Estimated by a model fitted to DFT

formula & method & work per unit area to separate the interface into two free surfaces [J/m²] \\
\hline
Im-3m Nb(110) on P4/nmm CuMnAs(100) & surrogate r2SCAN+rVV10 & 3.3 \\
TmAu(111) (Pm-3m) with a SrAg5(0001) (P6/mmm) overlayer & surrogate r2SCAN+rVV10 & 2.12 \\